Estimates for ideal, clean interfaces

Q: What does ML-r2SCAN+rVV10 give for the CaZrO3(001)/Au(111) interface (remark: this method failed a lab check: a work of adhesion's change between two substrates)?
A: The ideal work of separation is 0.86 J m-2.